Provenance: each value below was estimated by a machine-learned model emulating the named method, and none was calculated or measured. Some random noise has been added.

Applied to the Ce(001)/C40-type TaSi2(10-11) interface with C at an areal density of 9.9 nm^-2 (remark: this method has passed no lab check, and failed one on pairs that react), ML-estimated r2SCAN+rVV10 gives the relaxed interfacial work of separation as 2.4 J/m².
Checked the ML-estimated r2SCAN impurity-modified work of separation for an interface holding C at a coverage of 1/2 ML between Zn(0001) and TaB(111) (CrB structure) (remark: not checked against measurements) and got 1.0 J/m².
Here the film-substrate work of separation (including relaxation, with the impurity remaining on the surface where it is more stable) for the Rh(001)/scheelite-type BaWO4(001) stack with F at 7.9 atoms per nm² between the layers (remark: not checked against measurements) is given by ML-estimated r2SCAN as 0.52 J/m².
Note on rock salt-type CaO(001) covered first with 10.0 atoms/nm² of B and then with Cu(111) (remark: not checked against measurements): interfacial work of separation with ML-estimated r2SCAN is about 1.5 J/m2.
For the relaxed work of separation (cost per unit area of detaching the film, with the impurity on the more favourable face) of Ag(111) in contact with baddeleyite-type HfO2(001) across an interface containing F at a dose of 5.1e14 cm^-2 (remark: this method failed a lab check: a work of adhesion's change between two substrates), ML-estimated r2SCAN+rVV10 yields about 1.7 J/m2.
Our ML-estimated r2SCAN+rVV10 estimate of the work of separation (relaxed separated slabs minus the joined interface, per unit area, with the impurity on its preferred side) for A-type sesquioxide-type La2O3(0001) covered first with 5.3e14 atoms/cm² of N and then with Pt(111) (remark: this method failed a lab check: a work of adhesion's change between two substrates) is 1.0 J/m2.
As for TiN(001) (rock salt structure) covered first with S at 13.4 atoms per nm² and then with Rh(111) (remark: not checked against measurements), the relaxed work of separation with ML-estimated r2SCAN comes out at 0.3 J/m².
For the Cr(110)/TiSi-ended Ti5Si3(10-11) (Mn5Si3 structure) junction incorporating 3.3 atoms/nm² of Cl (remark: this method has passed no lab check, and failed one on pairs that react), the work of separation after relaxation expected from ML-estimated r2SCAN+rVV10 is 2.14 J/m².
Checked the ML-estimated r2SCAN+rVV10 relaxed adhesion energy (work per area to split the interface, minimized over which surface keeps the impurity) for a layer of Ni(111) on a substrate of LaInO3(100) (orthorhombic perovskite structure) with 6.4 Si atoms per square nanometre sandwiched between them (remark: this method failed a lab check: a work of adhesion's change between two substrates) and got about 2.1 J/m2.
With the ML-estimated r2SCAN functional, the relaxed work of separation (impurity left on the energetically preferred surface) for Bi(0001) on Ti2N(101) (anti-rutile structure) with a sheet density of 7.9e14 F atoms per cm² between them (remark: not checked against measurements) works out to 0.0 J/m2.
ML-estimated r2SCAN+rVV10 work of separation after relaxation for the Cu(001)/ZrC(110) (rock salt structure) junction incorporating 3.8e14 atoms/cm² of Ti (remark: this method has passed no lab check, and failed one on pairs that react): 3.2 J/m².
ML-estimated r2SCAN+rVV10 work of separation after relaxation for Cu(111) on Al-ended 211 MAX-type Nb2AlC(0001) with 6.7 atoms/nm² of O between them (remark: this method has passed no lab check, and failed one on pairs that react): about 2.0 J/m2.
